Estimates for ideal, clean interfaces

At the estimated r2SCAN+rVV10 level, the Ir3Si (101)/Y2Si2O7 (110) interface (remark: this method failed a lab check: work of separation) shows a work of separation of 1.2 J/m^2.

According to estimated r2SCAN+rVV10, the Cr2AlC (10-10)/BaZnF4 (010) interface (remark: this method failed a lab check: work of separation) has a work of separation of 0.5 J/m^2.

At the estimated r2SCAN+rVV10 level, Pm-3n Nb3Sn(110) on Pnma PbCl2(100) (remark: this method failed a lab check: work of separation) shows a work of separation of 1.9 J/m^2.

At the estimated r2SCAN+rVV10 level, the Ti2GaN (10-11)/MgB2 (10-10) interface shows a work of separation of 3.6 J/m^2.

According to estimated r2SCAN+rVV10, R-3m KHoS2(0001) on F-43m AlP(111)A has a work of separation of 0.3 J/m^2.

At the estimated r2SCAN+rVV10 level, the NbGe2 (0001)/SiO2 (101) (P4_12_12) interface (remark: this method failed a lab check: work of separation) shows a work of separation of 2.4 J/m^2.

At the estimated r2SCAN+rVV10 level, the Ag (110)/Nb2Se3 (10-1) interface shows a work of separation of 1 J/m^2.

At the estimated r2SCAN+rVV10 level, the Sr2Nb5O9 (001)/PdCoO2 (0001) interface shows a work of separation of 3.6 J/m^2.